# Properties predicted by machine learning for real and hypothetical materials (not calculations)

[ML-r2SCAN+rVV10 with HSE06 band edges] rutile-type GeO2(110) with a TiAl(101) overlayer: electron barrier = 0.48 eV
[ML-r2SCAN+rVV10] NiSi(111) with a Sb(0001) overlayer (remark: this method failed a lab check): work of separation = 1.10 J/m²